Estimates for ideal, clean interfaces

{"formula": "TaS₂ (0001) covered by ErMg (111)", "xc": "ML-predicted r2SCAN+rVV10", "work of separation [J/m²]": 3.05}
{"formula": "AlGaAs₂ (001) [zincblende (100)] covered by ZnSb (100)", "xc": "ML-predicted r2SCAN+rVV10", "work of separation [J/m²]": 0.79}
{"formula": "P63/mmc Zr(10-10) on Pnnm RuAs2(001)", "xc": "ML-predicted r2SCAN+rVV10", "remark": "this method failed a lab check: work of separation", "work of separation [J/m²]": 4.26}
{"formula": "Ca(001) on Mo2N(100) (anti-anatase structure)", "xc": "ML-predicted r2SCAN+rVV10", "remark": "this method has passed no lab check, and failed one on pairs that react", "work of separation [J/m²]": 1.86}
{"formula": "HfO₂ (001) [Pbca] covered by Bi₂MgO₆ (100)", "xc": "ML-predicted r2SCAN+rVV10", "work of separation [J/m²]": 2.01}
{"formula": "BaO₂ (001) covered by LuRh₂ (100)", "xc": "ML-predicted r2SCAN+rVV10", "remark": "this method failed a lab check: work of separation", "work of separation [J/m²]": 3.14}
{"formula": "I4/mmm SrGa4(112) on Pm-3m NbO(100)", "xc": "ML-predicted r2SCAN+rVV10", "work of separation [J/m²]": 2.66}
{"formula": "Sm₂O₂S (0001) covered by ScSi (001)", "xc": "ML-predicted r2SCAN+rVV10", "remark": "this method failed a lab check: work of separation", "work of separation [J/m²]": 1.29}
{"formula": "BaAgSb (0001) covered by LiPb (112̄0)", "xc": "ML-predicted r2SCAN+rVV10", "remark": "this method failed a lab check: work of separation", "work of separation [J/m²]": 0.46}
{"formula": "Ni (001) bonded to W₂C (111)", "xc": "ML-predicted r2SCAN+rVV10", "remark": "this method has passed no lab check, and failed one on pairs that react", "work of separation [J/m²]": 4.24}
{"formula": "Cmcm YSi(001) on P4/mmm FePt(001)", "xc": "ML-predicted r2SCAN+rVV10", "work of separation [J/m²]": 3.52}
{"formula": "Si₂N₂O (110) covered by NbAs₂ (001)", "xc": "ML-predicted r2SCAN+rVV10", "remark": "this method failed a lab check: work of separation", "work of separation [J/m²]": 2.36}
{"formula": "ZrSe₃ (001) covered by Pd₄S (110)", "xc": "ML-predicted r2SCAN+rVV10", "remark": "this method failed a lab check: work of separation", "work of separation [J/m²]": 1.4}
{"formula": "CuSe₂ (010) covered by Cr₂AlC (0001)", "xc": "ML-predicted r2SCAN+rVV10", "work of separation [J/m²]": 2.93}
{"formula": "TlAsS₂ (001) covered by Nb (110)", "xc": "ML-predicted r2SCAN+rVV10", "remark": "this method failed a lab check: work of separation", "work of separation [J/m²]": 3.29}
{"formula": "Fd-3m HfW2(110) on P-4m2 Si3Ge(112) [diamond structure (110)]", "xc": "ML-predicted r2SCAN+rVV10", "remark": "this method failed a lab check: work of separation", "work of separation [J/m²]": 4.91}